Machine-learning estimates, not calculations

AlB2-type ThNi$_2$(0001) deposited on orthorhombic BaH$_2$(001)
functional: estimated r2SCAN+rVV10
remark: this method failed a lab check: work of separation
interface separation energy: 1.77 J/m²

fcc Au(111) deposited on orthorhombic ScGe$_2$(001)
functional: estimated r2SCAN+rVV10
interface separation energy: 2.19 J/m²

hexagonal ZnO(0001)A deposited on 4H SiC(0001)A
functional: estimated r2SCAN+rVV10
interface separation energy: 5.24 J/m²

hexagonal Re(10$\bar{1}$0) deposited on orthorhombic Fe$_3$Al$_2$Si$_4$(021)
functional: estimated r2SCAN+rVV10
interface separation energy: 4.74 J/m²

cubic Ca(100) deposited on orthorhombic IrGe(001)
functional: estimated r2SCAN+rVV10
interface separation energy: 2.85 J/m²

trigonal Li$_2$ZrF$_6$(10$\bar{1}$0) deposited on tetragonal PtS(110)
functional: estimated r2SCAN+rVV10
interface separation energy: 0.29 J/m²

AlB2-type ThNi$_2$(10$\bar{1}$1) deposited on cubic LaCd(110)
functional: estimated r2SCAN+rVV10
interface separation energy: 2.18 J/m²

hexagonal BaAg$_5$(0001) deposited on fcc Cu(100)
functional: estimated r2SCAN+rVV10
interface separation energy: 2.48 J/m²